# Neural-network predictions for known or invented materials

amorphous SiO2/HfO2 with an oxide layer of 75% Lu and 25% Gd | ML-r²SCAN (remark: a learned potential made the glass; this method failed a lab check; the HfO2 is largely crystalline) | ΔVt -0.292 V
(Ac,Ce)O_x-inserted amorphous SiO2/HfO2 at a cation dose of 3.6×10¹⁴ cm⁻² (50% Ac, 50% Ce) | ML-r²SCAN (remark: a learned potential made the glass; this method failed a lab check; the HfO2 is largely crystalline) | ΔVt -0.540 V
a-SiO2/a-HfO2 (oxide layer: 75% Na + 25% Sr) | ML-r²SCAN (remark: a learned potential made the glass; this method failed a lab check; the HfO2 is largely crystalline) | ΔVt -1.528 V
amorphous SiO2/HfO2 with an oxide layer of 50% Nb and 50% Gd | ML-r²SCAN (remark: a learned potential made the glass; this method failed a lab check; the HfO2 is largely crystalline) | ΔVt -0.207 V
a-SiO2/a-HfO2 (oxide layer: 75% Y + 25% Be) | ML-r²SCAN (remark: a learned potential made the glass; this method failed a lab check; the HfO2 is largely crystalline) | ΔVt -0.304 V
amorphous SiO2/HfO2 with an oxide layer of 75% Ge and 25% Al | ML-r²SCAN (remark: a learned potential made the glass; this method failed a lab check; the HfO2 is largely crystalline) | ΔVt 0.022 V
amorphous SiO2/HfO2 with an oxide layer of 75% Ce and 25% Eu | ML-r²SCAN (remark: a learned potential made the glass; this method failed a lab check; the HfO2 is largely crystalline) | ΔVt -0.465 V
a-SiO2/a-HfO2 (oxide layer: 75% Y + 25% Sm) | ML-r²SCAN (remark: a learned potential made the glass; this method failed a lab check; the HfO2 is largely crystalline) | ΔVt -0.420 V